Machine-learning estimates for materials that may not exist.

According to ML-r2SCAN+rVV10, Sb(0001) on Al-ended Ti2AlN(0001) (211 MAX structure) (remark: this method failed a lab check) has an interfacial work of separation of 0.83 J m⁻².

According to ML-r2SCAN+rVV10, a film of ruthenium(0001) on tungsten monoboride (112) (α-MoB type) (remark: this method failed a lab check) has an interfacial work of separation of 4.99 J m⁻².

According to ML-r2SCAN+rVV10, a film of gold(001) on lithium fluoride (001) (rock salt type) (remark: this method failed a lab check) has an interfacial work of separation of 0.40 J m⁻².

According to ML-r2SCAN+rVV10, a film of tantalum(110) on cadmium fluoride (110) (fluorite type) (remark: this method failed a lab check) has an interfacial work of separation of 2.37 J m⁻².

At the ML-r2SCAN+rVV10 level, Sr(111) on KBr(110) (rock salt structure) (remark: this method failed a lab check) shows an interfacial work of separation of 0.31 J m⁻².

At the ML-r2SCAN+rVV10 level, NiAl(110) on La-ended La2SiO5(010) (X1 oxyorthosilicate structure) (remark: this method failed a lab check) shows an interfacial work of separation of 1.00 J m⁻².

According to ML-r2SCAN+rVV10, CuZn(110) on Si2N2O(010) (sinoite structure) (remark: this method failed a lab check) has an interfacial work of separation of 1.70 J m⁻².

At the ML-r2SCAN+rVV10 level, a film of rhenium(0001) on hafnium oxide (100) (polar orthorhombic hafnia structure) (remark: this method failed a lab check) shows an interfacial work of separation of 1.76 J m⁻².